{"formula": "DyVO4", "sg": "I41/amd", "xc": "ML-r²SCAN, quasi-harmonic to first order", "mean linear thermal expansion at 300 K by r2SCAN [10⁻⁶/K]": 4}
{"formula": "(100) In₄Al₂O₉ surface", "sg": "C2/m", "xc": "ML-DFT (r2SCAN)", "ionization energy [eV]": 6.5}
{"formula": "Eu₆Sn₂₂Cd", "sg": "Fm3̄m", "xc": "ML-DFT (r2SCAN)", "estimated band gap [eV]": 0.0}
{"formula": "(101) ZnScRhO₄ surface", "sg": "Imma", "case": "from the bulk band edges", "xc": "ML-DFT (r2SCAN)", "ionization energy [eV]": 3.5}